Estimated by a model fitted to DFT

* fluorite ceric oxide, H_i–Zn_Ce center: ML-HSE pairing energy (neutral pair from neutral constituents, positive if bound) 3.34 eV
* diamond cubic elemental silicon, O_i–Cu_i center: ML-predicted HSE (remark: shallow levels aren't counted) (+1/0) level relative to the valence band maximum 1.07 eV
* wurtzite aluminium nitride in P63mc, no. 186, Ta–vacancy pair moving on the Al sublattice, q=-1: estimated r²SCAN migration barrier 3.01 eV
* LiTaO3 in R3c, As migration by the interstitial mechanism, rhombohedral, charge +1: ML-estimated HSE migration barrier 1.03 eV
* rutile (titanium(IV) oxide), Ge_Ti–B_Ti center: surrogate HSE pairing energy ((B_Ti–Ge_Ti)′ from B_Ti′ + Ge_Ti×, positive if bound) 0.03 eV
* wurtzite beryllium monoxide, In_Be–F_O center: ML-predicted HSE (remark: shallow levels aren't counted) (−2/−4) level's depth below the conduction band minimum 0.3 eV
* wurtzite gallium mononitride in P63mc, no. 186, Sb_Ga–Mg_Ga center: ML-estimated HSE pairing energy (Fermi level at the conduction band minimum, positive if bound) 0.9 eV
* C54 titanium disilicide in Fddd, no. 70, Pt–vacancy pair moving on the Si sublattice: ML-predicted r²SCAN migration barrier 1.37 eV
* m-zirconium(IV) oxide, Cu_Zr–Al_Zr center: ML-HSE pairing energy (Fermi level at the host's own trapped hole's level, positive if bound) 0.85 eV
* β-trisilicon tetranitride in P63/m, no. 176, Mn_i–Zr_Si center: estimated HSE pairing energy ((Zr_Si–Mn_i)′′′ from Zr_Si′′ + Mn_i′, positive if bound) 0.37 eV
* monoclinic hafnium(IV) oxide in P21/c, no. 14, Cu_i–Ti_Hf center: estimated HSE (remark: shallow levels aren't counted) (+2/+1) level relative to the valence band maximum 2.39 eV
* zinc-blende indium monophosphide in F-43m, no. 216, Zn_In–Si_P center: surrogate HSE pairing energy ((Si_P–Zn_In)•• from Si_P′ + Zn_In′ + 4 h⁺, positive if bound) 0.44 eV
* cubic boron monoarsenide, Re_B–Ag_B center: ML-predicted HSE pairing energy ((Ag_B–Re_B)•• from Ag_B× + Re_B••, positive if bound) 0.49 eV
* h-BN in P63/mmc, Ge on B's site next to Zn on B's site: surrogate HSE (remark: shallow levels aren't counted) (0/−2) level relative to the valence band maximum 4.19 eV
* cuprite (red copper oxide), Ti_Cu–N_O center: estimated HSE (remark: shallow levels aren't counted) (+1/0) level relative to the valence band maximum 0.05 eV
* MgO in Fm-3m, In on Mg's site next to a vacancy of O: ML-predicted HSE (remark: shallow levels aren't counted) (0/−1) level relative to the valence band maximum 6.32 eV
* beta-gallium sesquioxide in C2/m, no. 12, Ni_i–H_i center: ML-predicted HSE (remark: shallow levels aren't counted) (+2/+1) level's depth below the conduction band minimum 1.42 eV
* cubic gallium monoarsenide, Cl_i–Si_Ga center: ML-HSE (remark: shallow levels aren't counted) (+2/0) level relative to the valence band maximum 0.37 eV
* hafnon (hafnium(IV) silicate), V_Si–Sr_Si center: ML-HSE pairing energy (Fermi level in the middle of the gap, positive if bound) -0.68 eV
* 4H-carborundum in P63mc, no. 186, N–vacancy pair moving on the Si sublattice, q=+2: surrogate r²SCAN migration barrier 6.81 eV
* ordered Hf0.5Zr0.5O2 in Pc, no. 7, Na_Hf–N_O center, chemically ordered alloy: estimated HSE pairing energy (neutral pair from neutral constituents, positive if bound) 3.82 eV
* zinc-blende gallium(III) antimonide, La_Ga–Al_Ga center: ML-HSE pairing energy ((Al_Ga–La_Ga)× from Al_Ga× + La_Ga×, positive if bound) 0.05 eV
* α-aluminum(III) oxide in R-3c, no. 167, C_i–Nb_Al center: surrogate HSE pairing energy ((Nb_Al–C_i)× from Nb_Al× + C_i×, positive if bound) 2.44 eV
* zinc-blende cadmium(II) telluride in F-43m, no. 216, Hf–vacancy pair moving on the Cd sublattice, q=0: ML-estimated r²SCAN migration barrier 1.32 eV